Estimates, from a fitted model

For each compound: ML-estimated low-frequency dielectric constant; ML-estimated Debye temperature [K]; ML-estimated bulk modulus [GPa]
Pt0.13Zn0.87O: 10.7, 389, 158
Pb7MoK6O13: 15.6, 186, 28.0
Ca3NaSbO6: 13.1, 503, 102
MoMn3Ta6Sr3O24: 35.7, 410, 144
NaScW2O8: 14.7, 369, 122
RbP0.3As0.7O3 (Pm-3m, No. 221): 6.8, 271, 32.1
FeCa2BrO3: 13.0, 364, 78
NiSrMo2O8: 9.4, 347, 66
NbLi3S4: 7.4, 274, 22.5
CuCa2Si2O7: 9.4, 483, 100
CaFI: 8.3, 207, 24.4
Mg2PbO4: 11.3, 440, 137
In2TiO5: 21.7, 476, 174
Mo2Pb6W7Se24: 28.3, 176, 44.1
Dy3Sc2Al3O12: 13.2, 581, 174
La4Cs3Ge2I7: 11.8, 134, 19.0